I4/mmm In(101) on R-3 Y6WO12(10-11); ML-r2SCAN+rVV10 with HSE06 band edges (remark: this method failed a lab check); n-type barrier height: 0.49 eV
triclinic Ba₂Nb₂O₇ in P-1; ML-r2SCAN meta-GGA; electronic contribution to the dielectric constant: 3.29
tetragonal Zr₃SnO₈ in I-42m; ML-r2SCAN meta-GGA; mean linear CTE at 300 K: 10.1 10⁻⁶/K
monoclinic C₁₈H₁₄O in P2₁; ML-r2SCAN+rVV10; m_h*: 8.1 m_e
tetragonal CsZn₂Au₄ in P4/mmm, (001) surface; ML-DFT (PBEsol); WF: 1.36 eV
PbZr₀.₂₅Ti₀.₇₅O₃/SrZr₀.₂₅Ti₀.₇₅O₃ heterojunction on a (001) BaTiO₃ substrate; an ML model of a dielectric-dependent hybrid + SOC (remark: this method failed a lab check); valence-band edge of PbZr₀.₂₅Ti₀.₇₅O₃ above that of SrZr₀.₂₅Ti₀.₇₅O₃: 0.98 eV
Na4SnS4 in P-421c, (001) surface, from the bulk band edges; ML-HSE06 hybrid DFT; ionisation energy: 5.23 eV
AlAs₀.₈₁₂₅Sb₀.₁₈₇₅/In₀.₃₁₂₅Al₀.₆₈₇₅As heterojunction on a (001) In₀.₅₄Al₀.₄₆As substrate; ML-HSE06 + SOC (remark: this method failed a lab check); valence-band edge of AlAs₀.₈₁₂₅Sb₀.₁₈₇₅ above that of In₀.₃₁₂₅Al₀.₆₈₇₅As: 0.10 eV
rhombohedral AgGeTe₃ in R-3; ML-r2SCAN+rVV10; formation energy per atom: 0.00 eV atom⁻¹
PdBi₂/MoS₂ monolayer; ML-r2SCAN+rVV10; work of adhesion W_adh for rigid separation: 0.37 J/m²
orthorhombic CuMoO₄ in Fdd2; ML-r2SCAN meta-GGA; estimated energy band gap: 1.30 eV
cubic YZn (110)/hexagonal Sc₂O₂S (0001) stack; ML-r2SCAN+rVV10 with HSE06 band edges (remark: this method failed a lab check); n-type barrier height: 0.44 eV
tetragonal RbLiMgS₂ in I-4m2, neutral S vacancy, sulfur chemical potential at its upper limit; ML-r2SCAN+rVV10; E_f: 4.78 eV
CaAlC2 in P-1, (100) surface; ML-vdW-DF3-opt2; surface energy: 1.06 J/m²
glassy As₅₉Te₂₀Se₂₁; ML-r2SCAN with HSE06's shift (remark: a learned potential made the glass; this method failed a lab check); estimated Tauc gap: 0.91 eV
tetragonal Gd₂O₂Te in I4/mmm; ML-r2SCAN, quasi-harmonic to first order; average linear CTE at 300 K (r2SCAN): 12.1 10⁻⁶/K
rhombohedral Cs₃BiO₂F₁₂ in R3; ML-HSE06 hybrid DFT; estimated energy band gap: 3.91 eV
pyrite-type PdSb₂ (111)/rhombohedral MgPdF₆ (21-3-2) stack; ML-r2SCAN+rVV10 with HSE06 band edges (remark: this method failed a lab check); n-type barrier height: 0.72 eV
rhombohedral LiNiP₃O₉ in R3, vanadium replacing Li, Δμ at the growth limit of lowest defect ΔH_f; ML-r2SCAN with HSE06 band edges (remark: further charges may be stable); formation energy with the Fermi level at midgap: 1.35 eV
melt-quenched amorphous Co₄₀Cu₄₉Hf₁₁; ML-r2SCAN meta-GGA (remark: a learned potential made the glass); ΔE_f: 0.06 eV atom⁻¹
monoclinic KNaSc₂AgSbS₇ in Cm; ML-HSE06 hybrid DFT; estimated energy band gap: 1.11 eV
orthorhombic VCo₂ in Immm; ML-r2SCAN meta-GGA; Drude plasma energy ħΩ_p: 4.16 eV
triclinic AlMoO₃ in P-1; ML-r2SCAN meta-GGA; formation energy per atom: -2.51 eV atom⁻¹
triclinic Rb₂AlBSe₅ in P-1; ML-r2SCAN+rVV10; shear elastic modulus: 8.0 GPa